Estimated by a model fitted to DFT

Q: What does ML-r2SCAN+rVV10 give for Pm-3m SmRh(111) on P-3c1 Mg4Ta2O9(0001) (remark: this method failed a lab check: work of separation)?
A: The work of separation W_sep is 2.04 J m⁻².

Task: estimate the ML-r2SCAN+rVV10 result for a film of SrMg (100) on K3As (0001) (remark: this method failed a lab check: work of separation).
Answer: work of separation W_sep 0.8 J m⁻²

Task: estimate the ML-r2SCAN+rVV10 result for a film of LiPb (01-12) on Ta (100).
Answer: work of separation W_sep 2.1 J m⁻²

Q: What does ML-r2SCAN+rVV10 give for a film of TiRe (110) on Mo2N (100)?
A: The work of separation W_sep is 4.87 J m⁻².

Task: estimate the ML-r2SCAN+rVV10 result for a film of Ti2N (110) on LaSb (100).
Answer: work of separation W_sep 1.87 J m⁻²

Q: What does ML-r2SCAN+rVV10 give for a film of Ti3InN (100) on Nb4N5 (001)?
A: The work of separation W_sep is 5.59 J m⁻².

Task: estimate the ML-r2SCAN+rVV10 result for Fm-3m Al(110) on Pm-3m CsPbBr3(110) (remark: this method failed a lab check: work of separation).
Answer: work of separation W_sep 0.43 J m⁻²

Task: estimate the ML-r2SCAN+rVV10 result for Fm-3m Ir(100) on Pnma Ni2Ge(100).
Answer: work of separation W_sep 4.09 J m⁻²

Task: estimate the ML-r2SCAN+rVV10 result for a film of NbB (111) on ZnCN2 (110) (remark: this method failed a lab check: work of separation).
Answer: work of separation W_sep 1.32 J m⁻²

Task: estimate the ML-r2SCAN+rVV10 result for a film of NiAl (110) on Ti8Se3 (20-1).
Answer: work of separation W_sep 3.42 J m⁻²

Q: What does ML-r2SCAN+rVV10 give for HfGeO4 (001) covered by Sr (111) (remark: this method failed a lab check: a work of adhesion's change between two substrates)?
A: The work of separation W_sep is 2.33 J m⁻².

Q: What does ML-r2SCAN+rVV10 give for a film of YN (100) on CsCuO (100)?
A: The work of separation W_sep is 0.8 J m⁻².

Q: What does ML-r2SCAN+rVV10 give for a film of Cu3TaTe4 (110) on Pb2ZrTiO6 (100) [perovskite (110)]?
A: The work of separation W_sep is 0.84 J m⁻².

Q: What does ML-r2SCAN+rVV10 give for a film of ScPd3 (100) on CaI2 (0001) (remark: this method failed a lab check: work of separation)?
A: The work of separation W_sep is 0.56 J m⁻².

Task: estimate the ML-r2SCAN+rVV10 result for a film of YZn (100) on Mo (110).
Answer: work of separation W_sep 3.74 J m⁻²

Q: What does ML-r2SCAN+rVV10 give for Cmcm YGe(010) on Fd-3m Ge(111) (remark: this method failed a lab check: work of separation)?
A: The work of separation W_sep is 2.01 J m⁻².